Output of a DFT surrogate (not first-principles results):

compound, symmetry, functional, transverse wave speed cT [km/s]
O2 Pr2 Se1, P1̄, ML-r2SCAN+rVV10, 2.42
Dy3 Ga5 In6, Immm, ML-DFT-r2SCAN, 1.77
Co14 Cu1 Si1, P4/mmm, ML-DFT-r2SCAN, 3.11
S4 Sc3 Ta1, Cmmm, ML-DFT-r2SCAN, 3.45